Machine-learned estimates follow: all values approximate what the named method would give, and none is a calculation or measurement. Some random noise has been added.

System: a single N atom replacing Si located at the SiGe3(001)/amorphous ZrO1.71N0.19 boundary (remark: an idealized interface; a learned potential made the glass); functional: ML-predicted r2SCAN; bulk-to-interface transfer energy (dopant energy at the best interface site minus that in the semiconductor): -2.1 eV.
What does ML-predicted r2SCAN give for the segregation energy (final minus initial energy as the dopant leaves the semiconductor interior for the best interface site) of a single Hf interstitial located at the Si(001)/amorphous In0.8Nb0.2O1.7 boundary (remark: an idealized interface; a learned potential made the glass)? about -6.0 eV.
The ML-predicted r2SCAN result for the segregation energy (final minus initial energy as the dopant leaves the semiconductor interior for the best interface site) of the CaGe/Si(001) heterointerface hosting interstitial Cl (remark: an idealized interface) is -5.02 eV.
Applied to an interstitial B atom at the TiPdGe/SiGe(001) interface (remark: an idealized interface), ML-predicted r2SCAN gives the minimum segregation energy (interface minus semiconductor interior, at the most favourable site) as about -2.50 eV.
Evaluating the bulk-to-interface transfer energy (dopant energy at the best interface site minus that in the semiconductor) for the C-on-Si substitution at the interface that SiGe(001) forms with ScGe (remark: an idealized interface) with ML-predicted r2SCAN gives 0.0 eV.
The best-site segregation energy (interface minus semiconductor interior) obtained with ML-predicted r2SCAN for H at an interstitial site at the interface of RhGa on Si(001) (remark: an idealized interface) is -1.2 eV.
Q: What is the ML-predicted r2SCAN dopant segregation energy (positive if the dopant prefers the semiconductor interior to every interface site) for interstitial Al at the interface of amorphous In0.8Nb0.2O1.7 on Si(001) (remark: an idealized interface; a learned potential made the glass)? A: about -3.62 eV.
Within the ML-predicted r2SCAN approximation, the minimum segregation energy (interface minus semiconductor interior, at the most favourable site) for Sc2Pt (relaxed from COD 2106085) on Si(111) with a single S interstitial at the interface (remark: an idealized interface) takes the value -3.1 eV.
The short answer is that the ML-predicted r2SCAN segregation energy (dopant energy at the best interface site minus that inside the semiconductor) for an interface between Au2Ga and Si(001) containing substitutional C on the Si site (remark: an idealized interface) is -1.0 eV.
With exchange and correlation described by ML-predicted r2SCAN, the segregation energy (negative when the best interface site is more stable than a site inside the semiconductor) for the Re/SiGe(001) heterointerface hosting Sc at an interstitial site (remark: an idealized interface) is -2.4 eV.
Turning to substitutional Zn at the boundary between Si(110) and a film of ScNi2Ga (relaxed from COD 1523490) (remark: an idealized interface), the ML-predicted r2SCAN best-site segregation energy (interface minus semiconductor interior) amounts to -1.9 eV.
The dopant segregation energy (positive if the dopant prefers the semiconductor interior to every interface site) obtained with ML-predicted r2SCAN for an interstitial Fe atom placed at the VGe2-on-Si(111) interface (remark: an idealized interface) is -2.0 eV.
If you need the segregation energy per atom (most stable interface position minus a position inside the semiconductor) for the Sc_i defect at the interface between Na and Si(001) (remark: an idealized interface), ML-predicted r2SCAN gives about -1.32 eV.
For the Hf_i defect in the interfacial region of GdSi2/Si(001) (remark: an idealized interface), we find the ML-predicted r2SCAN dopant segregation energy (positive if the dopant prefers the semiconductor interior to every interface site) to be -2.5 eV.
If ML-predicted r2SCAN is used for an interstitial N atom at the interface of Ge(110) with an overlayer of ZrSi2 (remark: an idealized interface), the resulting segregation energy (best interface site versus semiconductor bulk, negative values favour pile-up) is -2.66 eV.
Based on ML-predicted r2SCAN, the interfacial segregation energy for Sb occupying one Ge site located at the Ge(110)/ZrSi boundary (remark: an idealized interface) is estimated at -1.2 eV.
Checked the ML-predicted r2SCAN interface segregation energy (referenced to the dopant inside the semiconductor, negative if the best interface site attracts it) for a single Be atom replacing Si at the CoSi (FeSi type)/Si(111) interface (remark: an idealized interface) and got about -2.2 eV.
